However they are worded, all statements below give machine-learned estimates of the named method's results, not calculations or measurements. Some random noise has been added.

Checked the ML-estimated r2SCAN+rVV10 relaxed separation work (lower of the values for leaving the impurity on the film or on the substrate) for the Ag(111)/Ca-ended CaTiO3(010) (orthorhombic perovskite structure) interface after the addition of 1/3 ML of H (remark: this method failed a lab check: a work of adhesion's change between two substrates) and got 0.8 J/m2.
The ML-estimated HSE06 number for the defect binding energy (pair and separate parts all uncharged, positive means bound) of Sc at a site normally held by Ga and a single Al atom replacing Ga side by side in zinc-blende GaAs is about 0.6 eV.
The ML-estimated r2SCAN value of the energy of segregation (dopant at the optimal interface site minus dopant in the semiconductor) for an interstitial Zr atom at the Si(001) face beneath a layer of Sn (white tin) (remark: an idealized interface) is -2.1 eV.
Note that the ML-estimated r2SCAN segregation energy (minimum dopant energy over interface sites minus its energy within the semiconductor) for the Ge-on-Si substitution in the interfacial region of Hf4CuSi4/Si(110) (remark: an idealized interface) is -0.3 eV.
The ML-estimated r2SCAN minimum segregation energy (interface minus semiconductor interior, at the most favourable site) for one vanadium atom in an interstitial position at the boundary between Ge(111) and a film of Pd2Si (Fe2P type) (remark: an idealized interface) is -2.42 eV.
For reference, the ML-estimated HSE06 association energy (energy released on pairing, with all species neutral) for the Be_Si substitutional defect in the first coordination shell of substitutional Se on the Si site in silicon is 2.7 eV.
The ML-estimated r2SCAN data give the relaxed film-substrate work of separation for the Ag(001)/Ta-ended CuAl2-type Ta2B(001) junction incorporating Cl at a dose of 1.2e15 cm^-2 (remark: not checked against measurements) as about 0.30 J/m².
If ML-estimated HSE06 is used for an extra Ni atom between lattice sites adjacent to the Hf_i defect in Si (remark: all defects neutral), the resulting defect-pair binding energy is 1.2 eV.
ML-estimated HSE06 predicts the pair stabilization energy (energy saved by combining two neutral defects into a neutral complex) for a pair of adjacent defects in Hf0.5Zr0.5O2 in hafnia's polar orthorhombic form, with Hf and Zr in alternate (001) planes comprising an interstitial Pd atom and Sr at a site normally held by Zr to be 5.4 eV.
